These calculated values have been blurred a little, so none is exact

The Al_Si-C_Si complex in zinc-blende SiC was studied in approximate HSE06 (remark: Al_Si(0) may not be converged), where its binding energy (positive if they attract) (Al_Si(0) + C_Si(0) → Al_Si–C_Si(0)) equals 0.13 eV. The first-neighbour pair formed by the N-on-O substitution and one Ca atom in place of a host Al atom in α-Al2O3 was studied in approximate HSE06, where its binding energy, neutral complex from neutral partners equals 1.03 eV.